According to ML-r2SCAN, orthorhombic InK6F12 in Pnc2 has a static dielectric constant ε_0 of 6.43.